Estimated by a model fitted to DFT

At the surrogate DFT (r2SCAN) level, Pdᵢ diffusion in polar orthorhombic HfO₂ (+1 charge state) shows a migration barrier of 1.73 eV.